Rough figures, taken from calculations and perturbed at random

Crystal & Symmetry & System & Functional & Remark & Result \\
\hline
monoclinic hafnia & - & pair made of a Sr-for-Hf substitution and a Ca-for-Hf substitution (Sr_Hf–Ca_Hf) & approximate HSE & the host may rearrange around Ca_Hf–Sr_Hf(-2); the host may rearrange around Ca_Hf(0) & binding energy for Ca_Hf[0] + Sr_Hf[2-] -> (Ca_Hf-Sr_Hf)[2-] (positive means attraction) 1.16 eV \\
germania (GeO2) & P4_2/mnm & diffusion of interstitial W, rutile, charge state +6 & approximate HSE & r2SCAN's barrier changed by -0.87 eV from the smaller supercell to the larger, so it may not be converged in the cell's size; In r2SCAN a form with the displaced host atom further from the guest, or the host further rearranged, lies up to 0.9 eV below the lowest compact form & migration energy along [0 0 1] 1.6 eV \\
silicon carbide (SiC) & P6_3mc & diffusion of Si-site P via Si vacancies, 4H, charge state -2, unpaired electrons: 1 & approximate r²SCAN & - & migration barrier within the (0 0 1) plane 3.82 eV \\
α-Al2O3 & R-3c & N on O's site next to interstitial H & approximate HSE & - & binding energy for N_O[0] + H_i[1+] -> (N_O-H_i)[1+] (positive means attraction) 0.46 eV \\
wurtzite gallium nitride & P6_3mc & pair made of a F-for-N substitution and a Cd-for-Ga substitution (F_N–Cd_Ga) & approximate HSE & - & binding energy for neutral pair from neutral constituents (positive means attraction) 3.5 eV \\
HfZrO4 & Pc & N on O's site next to Sc on Hf's site, an ordered alloy & approximate HSE & - & (2+/3+) charge transition level above the VBM 1.25 eV \\
α-quartz silica & P3_221 & pair made of a Ge-for-Si substitution and a Ga-for-Si substitution (Ge_Si–Ga_Si) & approximate HSE & - & binding energy for Ga_Si[1-] + Ge_Si[0] -> (Ga_Si-Ge_Si)[1-] (positive means attraction) 0.35 eV \\
monoclinic zirconium dioxide & P2_1/c & pair made of a Ti-for-Zr substitution and a La-for-Zr substitution (Ti_Zr–La_Zr) & approximate HSE & - & binding energy for La_Zr[1-] + Ti_Zr[1-] -> (La_Zr-Ti_Zr)[2-] (positive means attraction) -0.13 eV \\
bixbyite In2O3 & Ia-3 & C on O's site next to Ge on In's site & approximate HSE & the host may rearrange around C_O–Ge_In(+5); C_O–Ge_In(+5) may not be converged; C_O(+6) may not be converged & binding energy for E_F at midgap (positive means attraction) -0.51 eV \\
IGZO (InGaZnO4) & P2/m & pair made of a Hf-for-In substitution and an Al-for-Ga substitution (Hf_In–Al_Ga), chemically ordered alloy & approximate HSE & - & binding energy for Al_Ga[0] + Hf_In[1+] -> (Al_Ga-Hf_In)[1+] (positive means attraction) 0.17 eV \\
tin monoxide (SnO) & P4/nmm & diffusion of interstitial Na, tetragonal, charge state +1 & approximate HSE & - & migration barrier within the (0 0 1) plane 0.51 eV \\
Si2N2O & Cmc21 & C on N's site next to P on Si's site & approximate HSE & - & binding energy for C_N[0] + P_Si[1+] -> (C_N-P_Si)[1+] (positive means attraction) 0.5 eV \\
cubic yttria & - & pair made of an O interstitial and a Ge-for-Y substitution (O_i–Ge_Y) & approximate HSE & Ge_Y–O_i(-1) is lower with its parts further apart & (3-/1-) charge transition level above the VBM 3.88 eV \\
anatase TiO2 & I41/amd & Al on Ti's site & approximate HSE & the host may rearrange around Al_Ti(+1) & (0/1+) charge transition level above the VBM 0.64 eV \\
rhombohedral perovskite LAO & - & pair made of an O-site vacancy and a F-for-O substitution (V_O–F_O) & approximate HSE & - & binding energy for E_F at midgap (positive means attraction) -0.43 eV \\
zinc-blende Si0.5Ge0.5 & - & pair made of a P-for-Ge substitution and a C-for-Si substitution (P_Ge–C_Si), chemically ordered alloy & approximate HSE & C_Si–P_Ge(0) can rearrange into a lower defect; C_Si(0) can rearrange into a lower defect & binding energy for neutral pair from neutral constituents (positive means attraction) 0.06 eV \\
nickel disilicide (NiSi2) & Fm-3m & diffusion of Ni-site Re via Ni vacancies, fluorite-type & approximate r²SCAN & The final single points moved r2SCAN's barrier by +0.30 eV, so it depends on the k-points, or on which electronic state a run finds; In r2SCAN the search met a form with two or more host atoms on other elements' sites, 2.6 eV under the path's top; The r2SCAN search in 96 sites also met a path whose top is at only about 2.8 eV & migration barrier in all three dimensions 4.31 eV \\
boron nitride (BN) & F-43m & C-for-N substitution (C_N) & approximate HSE & - & (0/1+) charge transition level below the CBM 5.86 eV \\
diamond cubic silicon & - & Se-vacancy complex (V_Si–Se_Si) & approximate HSE & at or just beyond a band edge in HSE06 & (1+/2+) charge transition level above the VBM -0.19 eV \\